# Output of a DFT surrogate for materials that may not exist (not first-principles results)

Compound & Functional & Remark & Static dielectric constant \\
\hline
Al₀.₆₃Te₀.₃₇O₁.₆₈₅ glass & ML-r2SCAN & a learned potential made the glass & 11.6 \\